Crystal; Method; Remark; Static relative permittivity
amorphous Ge16Sb4Ta5Se75; ML-DFT-r2SCAN; a learned potential made the glass; 10
Lu0.61Sn0.24Si0.12Hf0.03O1.695 glass; ML-DFT-r2SCAN; a learned potential made the glass; 14
amorphous La83Ba17 oxide; ML-DFT-r2SCAN; a learned potential made the glass; 24
Ti0.76Si0.24O2 glass; ML-DFT-r2SCAN; a learned potential made the glass; 18
Y0.89Ti0.11OxNy glass (N/(N+O) = 0.5); ML-DFT-r2SCAN; a learned potential made the glass; 22
Y0.47Si0.32Al0.21O1.66 glass; ML-DFT-r2SCAN; a learned potential made the glass; 11
Bi27Ge38Se35 glass; ML-DFT-r2SCAN; a learned potential made the glass; 29
amorphous Si91B5Mg4 oxynitride with 45% N; ML-DFT-r2SCAN; a learned potential made the glass; 6.0
amorphous Ge73Fe27 oxide; ML-DFT-r2SCAN; a learned potential made the glass; 7.1
Al0.82Ga0.18O1.5 glass; ML-DFT-r2SCAN; a learned potential made the glass; 9
As19S81 glass; ML-DFT-r2SCAN; a learned potential made the glass; 6.1
Nb33Se24Te43 glass; ML-DFT-r2SCAN; a learned potential made the glass; 20
S9Sb41Se22Si28 glass; ML-DFT-r2SCAN; a learned potential made the glass; 19
Zr0.47Bi0.43Ti0.1O1.785 glass; ML-DFT-r2SCAN; a learned potential made the glass; 26
amorphous Al64La31Hf5 oxide; ML-DFT-r2SCAN; a learned potential made the glass; 14
Ti0.52Ge0.48O2 glass; ML-DFT-r2SCAN; a learned potential made the glass; 13